{"formula": "scandium indium oxide (Sc3In5O12)", "sg": "No. 148", "xc": "ML-DFT-r2SCAN", "elastic shear modulus [GPa]": 69}
{"formula": "La-Co compound La7Co5", "sg": "No. 12", "xc": "ML-DFT-r2SCAN", "elastic shear modulus [GPa]": 12}
{"formula": "La9BeZn4Co3O23", "sg": "No. 14", "xc": "ML-DFT-r2SCAN", "elastic shear modulus [GPa]": 65}
{"formula": "Ni4GeO6", "sg": "No. 12", "xc": "ML-r²SCAN+U", "elastic shear modulus [GPa]": 95}
{"formula": "Li16Cu8V7O28(AsO4)", "sg": "No. 1", "xc": "ML-r²SCAN+U", "elastic shear modulus [GPa]": 34}
{"formula": "Sr(NH3)2Cl2", "sg": "No. 12", "xc": "ML-r²SCAN+rVV10", "elastic shear modulus [GPa]": 9}
{"formula": "ScTeS4", "sg": "C2/m", "xc": "ML-r²SCAN+rVV10", "elastic shear modulus [GPa]": 18}
{"formula": "ScIn15C10", "sg": "P-1", "xc": "ML-r²SCAN+rVV10", "elastic shear modulus [GPa]": 32}
{"formula": "SrTi5", "sg": "P6/mmm", "xc": "ML-r²SCAN+rVV10", "elastic shear modulus [GPa]": 37}
{"formula": "Na8Au2Te5Br30", "sg": "P-1", "xc": "ML-DFT-r2SCAN", "elastic shear modulus [GPa]": 4.5}
{"formula": "Er-Nb-Ga-Au compound Er3Nb9Ga8Au4", "sg": "No. 65", "xc": "ML-DFT-r2SCAN", "elastic shear modulus [GPa]": 66}
{"formula": "SReCo", "sg": "No. 63", "xc": "ML-DFT-r2SCAN", "elastic shear modulus [GPa]": 53}
{"formula": "CdBa3O4", "sg": "P-43m", "xc": "ML-r²SCAN+rVV10", "elastic shear modulus [GPa]": 12}
{"formula": "Th4V2Co2Si6CSe2", "sg": "I4/mmm", "xc": "ML-DFT-r2SCAN", "elastic shear modulus [GPa]": 77}
{"formula": "DyCoB", "sg": "P4/nmm", "xc": "ML-r²SCAN+rVV10", "elastic shear modulus [GPa]": 68}
{"formula": "SrSb2S4", "sg": "No. 227", "xc": "ML-DFT-r2SCAN", "elastic shear modulus [GPa]": 7}
{"formula": "InCe2GeTe2", "sg": "No. 194", "xc": "ML-DFT-r2SCAN", "elastic shear modulus [GPa]": 25}
{"formula": "yttrium arsenide (YAs4)", "sg": "No. 74", "xc": "ML-DFT-r2SCAN", "elastic shear modulus [GPa]": 34}
{"formula": "PdSeS", "sg": "No. 19", "xc": "ML-r²SCAN+rVV10", "elastic shear modulus [GPa]": 22}
{"formula": "Y-Mg-In compound YMgIn", "sg": "No. 189", "xc": "ML-DFT-r2SCAN", "elastic shear modulus [GPa]": 44}
{"formula": "nickel silver gold fluoride (Ni6Ag10Au4F35)", "sg": "No. 187", "xc": "ML-r²SCAN+U", "elastic shear modulus [GPa]": 19}
{"formula": "K2MgGeTe4", "sg": "No. 121", "xc": "ML-r²SCAN+rVV10", "elastic shear modulus [GPa]": 13}
{"formula": "Ba6PN", "sg": "No. 12", "xc": "ML-DFT-r2SCAN", "elastic shear modulus [GPa]": 6}
{"formula": "V-Mo-Pt compound VMoPt6", "sg": "No. 187", "xc": "ML-DFT-r2SCAN", "elastic shear modulus [GPa]": 100}